Neural-network predictions for known or invented materials (not first-principles results):

zirconium (0001)/monolayer bismuth oxyiodide contact by ML-r2SCAN+rVV10 with HSE06 band edges (remark: this method failed a lab check) => electron barrier height -0.71 eV